Estimates for ideal, clean interfaces

{"compound": "Ni2In3(10-10) [P-3m1]/Ca3VN3(010) [Cmcm] junction", "method": "estimated r²SCAN+rVV10", "remark": "this method failed a lab check: work of separation", "work of separation (WoS) [J/m2]": 1.34}
{"compound": "YB2(10-11) [P6/mmm]/V3B4(001) [Immm] junction", "method": "estimated r²SCAN+rVV10", "work of separation (WoS) [J/m2]": 3.83}
{"compound": "P63/mmc PdTe(0001) on I4/mmm Ba2ZrS4(001)", "method": "estimated r²SCAN+rVV10", "remark": "this method failed a lab check: work of separation", "work of separation (WoS) [J/m2]": 0.91}
{"compound": "I4/mcm Hf2Si(001) on Pm-3m HfRu(100)", "method": "estimated r²SCAN+rVV10", "work of separation (WoS) [J/m2]": 5.95}
{"compound": "C2/m Sr2Ru3O10(100) on I41/amd Sn(100)", "method": "estimated r²SCAN+rVV10", "work of separation (WoS) [J/m2]": 1.69}
{"compound": "R-3m As(0001) on Pm-3m ZrRu(110)", "method": "estimated r²SCAN+rVV10", "work of separation (WoS) [J/m2]": 2.25}
{"compound": "Na(111) [Im-3m]/MgAl2Se4(0001) [R-3m] junction", "method": "estimated r²SCAN+rVV10", "remark": "this method failed a lab check: work of separation", "work of separation (WoS) [J/m2]": 0.31}
{"compound": "BaAg5(10-10) [P6/mmm]/InI(010) [Cmcm] junction", "method": "estimated r²SCAN+rVV10", "remark": "this method failed a lab check: work of separation", "work of separation (WoS) [J/m2]": 0.84}
{"compound": "Ni2In3(0001) [P-3m1]/Ir(110) [Fm-3m] junction", "method": "estimated r²SCAN+rVV10", "work of separation (WoS) [J/m2]": 4.07}
{"compound": "Fd-3m LiZn(111) on P4/mmm FePt(100)", "method": "estimated r²SCAN+rVV10", "work of separation (WoS) [J/m2]": 3.07}
{"compound": "Ba2Nb5O9(001) [P4/mmm]/YAg(100) [Pm-3m] junction", "method": "estimated r²SCAN+rVV10", "work of separation (WoS) [J/m2]": 2.24}
{"compound": "WB(001) [I41/amd]/PtAl(100) [P213] junction", "method": "estimated r²SCAN+rVV10", "work of separation (WoS) [J/m2]": 3.32}
{"compound": "Pd(111) [Fm-3m]/ThRh3(111) [Pm-3m] junction", "method": "estimated r²SCAN+rVV10", "work of separation (WoS) [J/m2]": 3.77}
{"compound": "LaPb3(111) [Pm-3m]/W(111) [Pm-3n] junction", "method": "estimated r²SCAN+rVV10", "work of separation (WoS) [J/m2]": 3.21}
{"compound": "Zr(10-10) [P63/mmc]/BaCeO3(010) [Pnma] junction", "method": "estimated r²SCAN+rVV10", "remark": "this method failed a lab check: work of separation", "work of separation (WoS) [J/m2]": 2.16}
{"compound": "PdCoO2(0001) [R-3m]/MgBr2(0001) [P-3m1] junction", "method": "estimated r²SCAN+rVV10", "remark": "this method failed a lab check: work of separation", "work of separation (WoS) [J/m2]": 0.99}